ML-HSE06 predicts that N at the S position (NS) in orthorhombic Pt31WS32 in Imm2 (remark: further charges may be stable) has a transition level above valence band (+1/0) of 0.08 eV. ML-r2SCAN predicts that orthorhombic HfFMn14 in Amm2 has a plasma frequency of 1.83 eV. ML-r2SCAN+rVV10 predicts that BeS (110) [F-43m]/BaZrO3 (110) [Pm-3m] (remark: this method failed a lab check) has a work of separation of 1.33 J/m². ML-r2SCAN gives amorphous Hf66La26Si8 oxynitride with 43% N (remark: a learned potential made the glass) a static dielectric constant of 23.2. ML-r2SCAN predicts that Zr3Pt on top of amorphous HfO2, with 2 O/nm² at the interface (remark: a learned potential made the glass) has a unrelaxed work of separation of 3.79 J/m². ML-G0W0 with spin-orbit coupling gives tetragonal ordered Cd0.5Zn0.5Se in I-42d an estimated band gap of 2.04 eV. ML-r2SCAN with HSE06 band edges predicts that a W-on-N antisite (WN) in orthorhombic Fe3Sn3Pb9WS12N4 in Pmn21 (remark: further charges may be stable) has a transition level above valence band (+1/0) of 0.76 eV. ML-r2SCAN+rVV10 gives Ag2F (01-11) [P-3m1]/AgInS2 (101) [I-42d], fit 4 (remark: this method failed a lab check) a work of separation of 1.03 J/m². ML-HSE06 + SOC gives the junction between InAs and In0.6875Ga0.3125As0.6875Sb0.3125, pseudomorphic on GaSb(110) (remark: this method failed a lab check) an electron barrier from the first layer into the second of 0.16 eV. ML-HSE06 predicts that Tb at the Ba position (TbBa) in trigonal CBTSe in P3121 (remark: further charges may be stable; 4f levels left out) has a transition level above valence band (+1/0) of 1.20 eV. ML-r2SCAN with HSE06 band edges gives Er at the Sr position (ErSr) in trigonal BaSr2O3 in P-3m1 (remark: further charges may be stable; 4f levels left out) a transition level above valence band (+1/0) of 4.12 eV. ML-HSE06 + SOC gives the junction between Al0.1875Ga0.8125As0.375P0.625 and CdSe, pseudomorphic on GaAs(110) (remark: this method failed a lab check) a hole barrier from the first layer into the second of 0.24 eV. ML-r2SCAN+rVV10 predicts that amorphous Ge49Te28Sn23 oxide (remark: a learned potential made the glass) has a Young's modulus of 60 GPa. ML-r2SCAN+rVV10 gives tetragonal Ga9V5O5 in P4/n a bulk modulus of 114 GPa. ML-DD-r2SCANH with spin-orbit coupling predicts that monoclinic LaUSi6P5O29 in Cc has an estimated band gap of 6.62 eV. ML-r2SCAN+rVV10 predicts that GaN (10-10) [P63mc]/BaCO3 (100) [Pnma] (remark: this method failed a lab check) has a work of separation of 1.04 J/m². ML-HSE06 gives triclinic W2Sb2O11 in P-1 an estimated band gap of 3.42 eV. ML-r2SCAN on a learned potential's paths gives N vacancy diffusion in hexagonal V2AlN in P63/mmc (path: the easiest) a migration barrier of 3.11 eV. ML-r2SCAN+rVV10 predicts that hexagonal BaSnB4S8 in P-62c has an estimated band gap of 2.27 eV. ML-r2SCAN+rVV10 gives Sb(0001) on RuO2(110) (rutile structure) (remark: this method failed a lab check) a work of separation of 1.21 J/m². ML-r2SCAN+rVV10 predicts that triclinic C6H12O2N2 in P-1 has an estimated band gap of 5.03 eV. ML-r2SCAN+rVV10 with HSE06 band edges gives Fe at the Ga position (FeGa) in tetragonal ordered In0.5Ga0.5As in P-4m2 (under the most favorable growth conditions for the defect) (remark: further charges may be stable) a formation energy with Fermi level in mid gap of 0.87 eV. ML-HSE06 gives the orthorhombic AlAgTe2 (011) surface in P212121 (from the bulk band edges) an ionization potential of 5.61 eV. ML-r2SCAN predicts that a neutral Sr vacancy (VSr) in orthorhombic SrPdGa4 in Cmcm (at the Sr-rich extreme) has a defect formation energy of 2.82 eV. ML-r2SCAN gives amorphous Zr74Ba26 oxide (remark: a learned potential made the glass) a static dielectric constant of 19.8. ML-r2SCAN+U gives a neutral O vacancy (VO) in monoclinic Ga9Fe5WO21 in C2/m (at the O-rich extreme) a defect formation energy of 4.33 eV. an ML model of a learned potential gives amorphous Si–Y–La–O (19.8 at.% Si, 8.6 at.% Y, 7.6 at.% La and 64 at.% O) a density of 3.96 g/cm³. ML-r2SCAN gives orthorhombic LaRhCu2 in Pmmn a bulk modulus of 95 GPa. ML-r2SCAN gives the orthorhombic hafnium monoboride (130) surface in Cmcm a work function of 3.98 eV. ML-r2SCAN predicts that amorphous FeTiB (atomic ratio Fe:Ti:B = 47:5:48) (remark: a learned potential made the glass) has a density of 6.45 g/cm³. ML-r2SCAN predicts that CaAl12CoCu6 in P3m1 has an energy of formation of -0.26 eV per atom. ML-HSE06 predicts that orthorhombic LiB3H8 in Pmn21 has an electronic permittivity of 2.66.